Neural-network predictions for possibly hypothetical materials:

Calculations on ordered KBr0.25Cl0.75 (Cmmm) with ML-r2SCAN+rVV10 yield a CBM effective mass of 0.44 mₑ. Calculations on K6Si2O7 (P21/c) with ML-HSE06 hybrid DFT yield a high-frequency dielectric constant of 2.35. Calculations on SrRh (I41/amd) with ML-r2SCAN meta-GGA yield an incompressibility of 50.7 GPa. Calculations on Fd-3m Mg2GeO4(110) on Ia-3 La2O3(110) with ML-r2SCAN+rVV10 with HSE06 band edges yield a VBO (Mg2GeO4 − La2O3) of -1.47 eV. With ML-PBEsol with spin–orbit coupling, we obtain for V3Ti2Sc (I4mm) an intrinsic resistivity at 300 K of 136 micro-ohm cm. With ML-r2SCAN with HSE06 band edges, we obtain for a N dopant on a Te site in iron ditelluride (FeTe2) (Pnnm) (defect formation energy minimized over growth conditions) (remark: further charges may be stable) an E_form (EF at midgap) of 4.48 eV. Calculations on YSCl (Pmmn) with ML-r2SCAN+rVV10 yield a predicted Eg of 3.22 eV. With ML-r2SCAN meta-GGA, we obtain for MoZnS4 (P6422) an incompressibility of 25.4 GPa.